{"formula": "Ac2As5GeHSi", "sg": "P1, triclinic", "case": "temperature: 300", "xc": "ML-DFT-r2SCAN", "mean κ_lat at 300 K with no phonon–isotope scattering (r2SCAN phonon BTE) [W m⁻¹ K⁻¹]": 2.65}
{"formula": "VIr contact to AlGaSb2(001)", "xc": "ML-r2SCAN with HSE06 band edges", "remark": "this method failed a lab check", "Schottky barrier height for electrons [eV]": 0.55}
{"formula": "junction between β-Al0.5In0.25Ga1.25O3 and β-AlGaO3, coherently strained to (−201)-oriented β-Al0.75Ga1.25O3", "xc": "an ML model of a dielectric-dependent hybrid+SOC", "remark": "this method failed a lab check", "conduction band offset E_c(β-AlGaO3) − E_c(β-Al0.5In0.25Ga1.25O3) [eV]": 0.63}
{"formula": "CuZn2AlSe4 (copper zinc aluminum selenide)", "sg": "I-42m, tetragonal", "case": "Pd_Zn defect", "xc": "ML-r2SCAN with HSE06 band edges", "remark": "further charges may be stable", "acceptor level (0/-) above E_v [eV]": 1.25}